crystal, space group, system, method, energy to exchange two nearby atoms [eV]
barium platinum vanadium oxide BaPtV2O8, "C2/m, No. 12", "interchange of one V atom and one Ba atom, charge: 0", ML-DFT-r2SCAN, 6.1
iron nickel silicide Fe7NiSi16, "Fm-3m, No. 225", "interchange of one Fe atom and one Ni atom, charge: 0", ML-DFT-r2SCAN, -0.1
yttrium palladium germanide Y3Pd7Ge2, "I4/mmm, No. 139", "interchange of one Pd atom and one Y atom, charge: 0", ML-DFT-r2SCAN, 2.3
lanthanum aluminum hafnium sulfide La3AlHfS7, "P63, No. 173", "interchange of one Al atom and one Hf atom, charge: 0", ML-DFT-r2SCAN, 1.9
magnesium tungsten oxide MgW6O12, "R3, No. 146", "interchange of one Mg atom and one W atom, charge: 0", ML-DFT-r2SCAN, 2.4
Ga2In4Tl2AlAs9, "P-1, No. 2", "interchange of one In atom and one Ga atom, charge: 0", ML-DFT-r2SCAN, -0.1
Ti2CP, "P63/mmc, No. 194", "interchange of one C atom and one P atom, charge: 0", ML-DFT-r2SCAN, 2.7
Lu2Y2SeSO4, "P-1, No. 2", "interchange of one O atom and one S atom, charge: 0", ML-DFT-r2SCAN, 3.0
Sm-Co-Au compound SmCo2Au, "Pmma, No. 51", "interchange of one Co atom and one Au atom, charge: 0", ML-DFT-r2SCAN, 0.5
Y4Al3Si5Pd4, "P4/mmm, No. 123", "interchange of one Pd atom and one Si atom, charge: 0", ML-DFT-r2SCAN, 0.8
Ni-Au-Zn compound Ni5AuZn4, "P4/mmm, No. 123", "interchange of one Au atom and one Ni atom, charge: 0", ML-DFT-r2SCAN, 0.0
Mn2La2O3Te2, "I4/mmm, No. 139", "interchange of one La atom and one Mn atom, charge: 0", ML-DFT-r2SCAN, 3.2